Surrogate-model predictions

Q: What does ML-estimated r²SCAN+rVV10 give for the IrGe(001) (Pnma)/Cu(110) (Fm-3m) interface?
A: The W<sub>sep</sub> is 2.88 J m⁻².

Task: estimate the ML-estimated r²SCAN+rVV10 result for the Pt<sub>2</sub>Ge(10-10) (P-62m)/CdGeAs<sub>2</sub>(110) (I-42d) interface (remark: this method failed a lab check: work of separation).
Answer: W<sub>sep</sub> 1.92 J m⁻²

Q: What does ML-estimated r²SCAN+rVV10 give for the Cs(110) (Im-3m)/GeTe(11-20) (R3m) interface (remark: this method failed a lab check: work of separation)?
A: The W<sub>sep</sub> is 0.76 J m⁻².

Q: What does ML-estimated r²SCAN+rVV10 give for the Ni<sub>3</sub>Se<sub>2</sub>(10-11) (R32)/VB<sub>2</sub>(10-12) (P6/mmm) interface?
A: The W<sub>sep</sub> is 2.72 J m⁻².

Q: What does ML-estimated r²SCAN+rVV10 give for the Ho(0001) (P6<sub>3</sub>/mmc)/RhSi(110) (P2<sub>1</sub>3) interface?
A: The W<sub>sep</sub> is 3.59 J m⁻².

Task: estimate the ML-estimated r²SCAN+rVV10 result for the K<sub>2</sub>PdCl<sub>6</sub>(111) (Fm-3m)/CuInO<sub>2</sub>(01-12) (R-3m) interface.
Answer: W<sub>sep</sub> 0.8 J m⁻²

Task: estimate the ML-estimated r²SCAN+rVV10 result for the CuAu(101)/wurtzite-type AlN(11−20) interface (remark: this method failed its lab check).
Answer: W<sub>sep</sub> 1.75 J m⁻²

Task: estimate the ML-estimated r²SCAN+rVV10 result for P-6m2 NbN(10-12) on P63/mmc Tl(0001).
Answer: W<sub>sep</sub> 2.16 J m⁻²